Machine-learning estimates, not calculations

cubic GaP(110)/double perovskite Ca3WO6(001) interface; ML-estimated r²SCAN+rVV10; work of separation W_sep: 1.24 J/m2
CsCl-type SmRh(110)/cubic ZnSe(110) interface; ML-estimated r²SCAN+rVV10 (remark: this method failed a lab check: work of separation); work of separation W_sep: 1.61 J/m2